Within ML-r²SCAN, MgInCrSe4 (Imma) (at 300 K) is found to have an isotopically pure κ<sub>ph</sub> of 5.6 W m-1 K-1.

amorphous Y74Ge19Ti7 oxide was studied in ML-r²SCAN (remark: a learned potential made the glass), where its static k value equals 17.1.

Within ML-r2SCAN+rVV10, Ir(111) on NbN(110) (rock salt structure) (remark: this method failed a lab check) is found to have a work of separation of 4.25 J/m².

Within ML-r²SCAN, FeZn (Cmcm) (remark: without LO-TO splitting) is found to have a maximum zone-center phonon frequency (no LO-TO splitting) of 268 cm⁻¹.

a-Zn<sub>0.54</sub>Hf<sub>0.27</sub>Ga<sub>0.1</sub>In<sub>0.09</sub>O<sub>1.365</sub> was studied in ML-r2SCAN+rVV10 (remark: a learned potential made the glass), where its mass density equals 6.94 g/cm³.

Within ML-r2SCAN+rVV10, rhombohedral tin technetium oxide SnTcO<sub>3</sub> (R-3, No. 148) (temperature: 300) is found to have an isotope-pure κ<sub>ph</sub> at room temperature, averaged over directions (BTE, r2SCAN) of 14.7 W m-1 K-1.

monoclinic tantalum tungsten oxide Ta<sub>4</sub>W<sub>7</sub>O<sub>31</sub> (Cm, No. 8) was studied in ML-r²SCAN, where its E<sub>f</sub> equals -2.53 eV per atom.

Within ML-HSE06, CdGe2O5 (P-1) is found to have an electronic part of the relative permittivity (ε<sub>el</sub>) of 3.72.